Surrogate-model predictions

Formula; Functional; Remark; Work of separation [J/m²]
Rh (111) deposited on TaSi2 (10−11); ML-predicted r²SCAN+rVV10; this method has passed no lab check, and failed one on pairs that react; 4.75
MgO2H2 (0001) covered by TiGa3 (001); ML-predicted r²SCAN+rVV10; this method failed a lab check: work of separation; 0.44
NbIr (101) covered by LaZn5 (11-21); ML-predicted r²SCAN+rVV10; -; 3.11
Fm-3m InTe(100) on I41/amd Zr9S2(001); ML-predicted r²SCAN+rVV10; -; 2.56
WN (10-12) covered by CuSe2 (010); ML-predicted r²SCAN+rVV10; -; 3.4
Pnma Ir2Si(001) on Pnma SrNbO3(101); ML-predicted r²SCAN+rVV10; -; 2.65
TiSi2 (010) (Cmcm) covered by YGe (111); ML-predicted r²SCAN+rVV10; -; 2.58
MgH2 (110) covered by MgSe2 (110); ML-predicted r²SCAN+rVV10; -; 0.98
PbSe (110) covered by Hf3Ge2 (100); ML-predicted r²SCAN+rVV10; this method failed a lab check: work of separation; 2.01
Ba2ZnAs2 (010) covered by PdTe (10-11); ML-predicted r²SCAN+rVV10; this method failed a lab check: work of separation; 1.03
NbRh3 (110) covered by TiC (100); ML-predicted r²SCAN+rVV10; -; 3.26
Fm-3m TbAs(100) on P-3m1 CaCd2P2(10-11); ML-predicted r²SCAN+rVV10; this method failed a lab check: work of separation; 0.89
P6/mmm ScB2(0001) on I4/mcm TiSb2(101); ML-predicted r²SCAN+rVV10; -; 2.8
YbIn (111) covered by Re (0001); ML-predicted r²SCAN+rVV10; -; 2.88
Co (0001) deposited on Ta2B (101); ML-predicted r²SCAN+rVV10; this method has passed no lab check, and failed one on pairs that react; 4.47
YCu5 (0001) covered by Pt (100); ML-predicted r²SCAN+rVV10; -; 5.1